Please note that all values here are machine-learned estimates of the indicated method's results, not actual calculations or measurements. Some random noise has been added.

If ML-r2SCAN is used for an extra W atom between lattice sites at the interface of SrSi on Si(110) (remark: an idealized interface), the resulting best-site segregation energy (interface minus semiconductor interior) is about -1.72 eV.
When Br on the O sublattice adjacent to As at a site normally held by O in Ga2O3 (remark: all defects neutral) is treated with ML-HSE06, the defect-defect binding energy is 0.52 eV.
For the neutral-pair binding energy of SiGe (F-43m) with the Hf_Si substitutional defect sitting right next to substitutional Zn on the Si site, ML-HSE06 yields 0.13 eV.
Turning to TaCr2 on Si(111) with one Cl atom in an interstitial position at the interface (remark: an idealized interface), the ML-r2SCAN interface segregation energy (referenced to the dopant inside the semiconductor, negative if the best interface site attracts it) amounts to -2.12 eV.
The table lists the ML-r2SCAN bulk-to-interface segregation energy for the Ge_Si substitutional defect located at the Si(110)/ScNi2Ga boundary (remark: an idealized interface) as about 0.0 eV.
The entry for rutile SnO2 containing Pd occupying one Sn site and an interstitial S atom as nearest neighbours records the ML-HSE06 binding energy (separated minus paired, all defects neutral) as 1.9 eV.
According to ML-HSE06, the defect binding energy (pair and separate parts all uncharged, positive means bound) for interstitial Mn next to one F atom in place of a host O atom in rhombohedral LaAlO3 equals 0.56 eV.
The value we adopt for the ML-HSE06 neutral binding energy (referenced to the two isolated neutral defects, positive if pairing is favoured) of the first-neighbour pair formed by a single Ta interstitial and one Pd atom in place of a host Si atom in SiGe (F-43m) is 2.3 eV.
Property: work of separation; system: the Ru(0001)/CdF2(111) (fluorite structure) interface with Cr impurities at 8.0e14 cm⁻² (remark: not checked against measurements); ML-r2SCAN value: about 1.6 J/m2.
Applied to a complex of one Ag atom in place of a host Ge atom and the Bi_Ge substitutional defect at nearest-neighbour separation in SiGe (F-43m), ML-HSE06 gives the association energy (energy released on pairing, with all species neutral) as 0.74 eV.
As for the Cl_i defect in the interfacial region of amorphous Sc0.9Hf0.1O1.55/Si(001) (remark: an idealized interface; a learned potential made the glass), the segregation energy (final minus initial energy as the dopant leaves the semiconductor interior for the best interface site) with ML-r2SCAN comes out at -7.0 eV.
The pair binding energy (energy of the isolated neutral defects minus that of the neutral pair) that ML-HSE06 assigns to the C_O substitutional defect with substitutional N on the O site as its nearest neighbour in rock-salt MgO is -0.32 eV.
Here the segregation energy (energy change on moving the dopant from inside the semiconductor to its most stable interface site) for Te on the Si sublattice at the interface of Ca on Si(110) (remark: an idealized interface) is given by ML-r2SCAN as -4.2 eV.
The value we adopt for the ML-r2SCAN energy of segregation (dopant at the optimal interface site minus dopant in the semiconductor) of the Re (hcp)/Si(001) heterointerface hosting an extra Zr atom between lattice sites (remark: an idealized interface) is -3.5 eV.
Our ML-HSE06 estimate of the binding energy (separated minus paired, all defects neutral) for Cr at a site normally held by Si next to Ni on the Si sublattice in SiGe, ordered as zinc blende (the real alloy is random) is 0.0 eV.
